| crystal | space group | case | method | result |
|---|---|---|---|---|
| Sn$_4$Ag$_3$ | Pmn2$_1$ | - | ML-r²SCAN | lowest volume plasmon energy E$_p$ 12 eV |
| C(110) (Fd$\bar{3}$m)/InSe(0001) (R3m) stack, fit 2 | - | - | ML-r2SCAN+rVV10 with HSE06 band edges | conduction band lineup (C measured from InSe) 3.2 eV |
| CoFe$_3$N | Pm$\bar{3}$m | neutral Fe vacancy, under iron-rich conditions | ML-r²SCAN | formation energy before geometry optimization 1.4 eV |
| Sc$_2$SeO$_6$ | P4$_2$/mnm | - | ML-r²SCAN | Θ$_D$ from the first moment of the phonon DOS 780 K |